Values estimated by a neural network for materials that may not exist.

ML-r²SCAN run on Sr₂CaPd₆ in P6/mmm, #191 finished: ρλ along the most favorable axis = 22 ×10⁻¹⁶ Ω m²